## Si0.71875Ge0.28125/Si0.6875Ge0.3125 heterojunction, (001) orientation, at the in-plane lattice constant of GaAs
ML-HSE06 + spin-orbit coupling results
remark: this method failed a lab check
CBO (Si0.6875Ge0.3125 relative to Si0.71875Ge0.28125): 0.0 eV

## AlAs0.875P0.125/GaAs0.4375P0.5625 heterojunction, (110) orientation, at the in-plane lattice constant of Ge
ML-HSE06 + spin-orbit coupling results
remark: this method failed a lab check
CBO (GaAs0.4375P0.5625 relative to AlAs0.875P0.125): 0.1 eV